Estimates for ideal, clean interfaces

R32 Ni3Se2(10-11) on P4/mmm TiAlN2(110) [rock salt (100)] was studied in ML-estimated r2SCAN+rVV10, where its interfacial work of separation equals 1.41 J/m^2. AlB2-type YSi₂(112̄0) with a hexagonal Nb₃Se₄(101̄0) overlayer was studied in ML-estimated r2SCAN+rVV10, where its interfacial work of separation equals 1.28 J/m^2. Within ML-estimated r2SCAN+rVV10, orthorhombic NiSi(011) with a tetragonal Sn(110) overlayer is found to have an interfacial work of separation of 1.76 J/m^2. cubic TiIr₃(110) with a hexagonal Ti₂GaC(101̄0) overlayer was studied in ML-estimated r2SCAN+rVV10, where its interfacial work of separation equals 3.38 J/m^2. Within ML-estimated r2SCAN+rVV10, monoclinic Gd₃BiO₃(100) with a cubic InP(100) overlayer is found to have an interfacial work of separation of 1.06 J/m^2. Within ML-estimated r2SCAN+rVV10, Pb(111) on TaN(10−11) (ε-TaN structure) (remark: this method has passed no lab check, and failed one on pairs that react) is found to have an interfacial work of separation of 1.48 J/m^2. Within ML-estimated r2SCAN+rVV10, Fm-3m Rh(111) on R-3 CrGeTe3(0001) (remark: this method failed a lab check: work of separation) is found to have an interfacial work of separation of 1.51 J/m^2. zinc-blende AlSb(111)A with a rhombohedral Bi(0001) overlayer was studied in ML-estimated r2SCAN+rVV10 (remark: this method failed a lab check: work of separation), where its interfacial work of separation equals 0.54 J/m^2. orthorhombic ScGe(111) with a tetragonal Sn(100) overlayer was studied in ML-estimated r2SCAN+rVV10, where its interfacial work of separation equals 1.28 J/m^2. the Al(001)–Ta-terminated Ta₂AlC(0001) (211 MAX structure) interface was studied in ML-estimated r2SCAN+rVV10 (remark: this method has passed no lab check, and failed one on pairs that react), where its interfacial work of separation equals 4.31 J/m^2. Within ML-estimated r2SCAN+rVV10, rhombohedral RbHoSe₂(101̄1) with an orthorhombic CrB(111) overlayer (remark: this method failed a lab check: work of separation) is found to have an interfacial work of separation of 0.86 J/m^2. fluorite-type HgF₂(110) with a tetragonal TiSb₂(112) overlayer was studied in ML-estimated r2SCAN+rVV10 (remark: this method failed a lab check: work of separation), where its interfacial work of separation equals 2.49 J/m^2. hexagonal Ti(101̄1) with a TiSi₂(021) [Cmcm] overlayer was studied in ML-estimated r2SCAN+rVV10, where its interfacial work of separation equals 4.18 J/m^2. Within ML-estimated r2SCAN+rVV10, I-42d CuGaSe2(103) on Pnma Sr2Sn(100) is found to have an interfacial work of separation of 1.45 J/m^2. Within ML-estimated r2SCAN+rVV10, Fm-3m ScS(100) on I4/mcm Fe2B(001) is found to have an interfacial work of separation of 2.77 J/m^2. Within ML-estimated r2SCAN+rVV10, monoclinic ZnV₂O₆(101̄) with a tetragonal BaTe₂(100) overlayer is found to have an interfacial work of separation of 0.67 J/m^2. tetragonal Sm₂O₂Te(103) with a tetragonal Y₂BiO₂(103) overlayer was studied in ML-estimated r2SCAN+rVV10 (remark: this method failed a lab check: work of separation), where its interfacial work of separation equals 1.6 J/m^2. cubic CdS(110) with a pyrochlore Ca₂Nb₂O₇(110) overlayer was studied in ML-estimated r2SCAN+rVV10, where its interfacial work of separation equals 0.39 J/m^2. rock-salt PaAs(100) with a β-Ta₂N(112̄1̄) overlayer was studied in ML-estimated r2SCAN+rVV10, where its interfacial work of separation equals 2.73 J/m^2. monoclinic Ga₂O₃(100) with an orthorhombic TiGe₂(111) overlayer was studied in ML-estimated r2SCAN+rVV10 (remark: this method failed a lab check: work of separation), where its interfacial work of separation equals 0.43 J/m^2. Within ML-estimated r2SCAN+rVV10, trigonal PtS₂(0001) with a zircon-type YVO₄(100) overlayer is found to have an interfacial work of separation of 0.36 J/m^2. rhombohedral Al₂O₃(0001) with a cubic NiMnSb(110) overlayer was studied in ML-estimated r2SCAN+rVV10 (remark: this method failed a lab check: work of separation), where its interfacial work of separation equals 1.3 J/m^2. orthorhombic Na₂PtO₂(010) with a monoclinic Ag₂SiS₃(001) overlayer was studied in ML-estimated r2SCAN+rVV10, where its interfacial work of separation equals 0.68 J/m^2. hexagonal NbSe₂(0001) with a cubic TiRu(110) overlayer was studied in ML-estimated r2SCAN+rVV10, where its interfacial work of separation equals 2.61 J/m^2. Within ML-estimated r2SCAN+rVV10, cubic GaAs(100) with a Ruddlesden-Popper Ba₂ZrS₄(001) overlayer is found to have an interfacial work of separation of 0.62 J/m^2. Within ML-estimated r2SCAN+rVV10, orthorhombic InI(001) with a tetragonal VNi₃(112) overlayer (remark: this method failed a lab check: work of separation) is found to have an interfacial work of separation of 1.37 J/m^2. Within ML-estimated r2SCAN+rVV10, trigonal SrMg₂N₂(101̄1) with a tetragonal Ca₂ZnN₂(001) overlayer is found to have an interfacial work of separation of 1.6 J/m^2. Im-3m W(100) on Immm LiC(011) was studied in ML-estimated r2SCAN+rVV10 (remark: this method failed a lab check: work of separation), where its interfacial work of separation equals 2.66 J/m^2. P6/mmm YB2(10-11) on Pm-3m CoGa(110) was studied in ML-estimated r2SCAN+rVV10, where its interfacial work of separation equals 2.58 J/m^2. Within ML-estimated r2SCAN+rVV10, rhombohedral MnTiO₃(0001) with a cubic ZrB₁₂(111) overlayer (remark: this method failed a lab check: work of separation) is found to have an interfacial work of separation of 1.8 J/m^2. L12 VIr₃(111) with a CsCl-type NdHg(111) overlayer was studied in ML-estimated r2SCAN+rVV10, where its interfacial work of separation equals 3.44 J/m^2. Cmcm YGe(001) on C2/m Ta2Te3(20-1) was studied in ML-estimated r2SCAN+rVV10, where its interfacial work of separation equals 0.88 J/m^2.